Calculated results with some random noise added

approximate HSE06 gives a single H interstitial immediately neighbouring substitutional N on the O site in anatase TiO2 (remark: the host may rearrange around N_O–H_i(+8); N_O–H_i(+8) may not be converged; the host may rearrange around N_O(+7); N_O(+7) may not be converged) a binding energy associated with N_O(+7) + H_i(+1) → N_O–H_i(+8) of -0.12 eV.

approximate HSE06 gives a Ge_Si substitution paired with interstitial Cu in diamond cubic Si (Fd-3m) a binding energy of the neutral pair of -0.25 eV.

approximate HSE06 predicts that the Al_Zr substitutional defect with substitutional Al on the Hf site as its nearest neighbour in HfZrO4 (Pc) (an ordered alloy) (remark: the host may rearrange around Al_Hf–Al_Zr(0)) has a binding energy (positive if they attract) (between neutral defects) of 1.52 eV.

approximate HSE06 predicts that Na(i) [+1] in GaAs (zinc-blende) has a migration barrier (in all three dimensions) of 1.3 eV.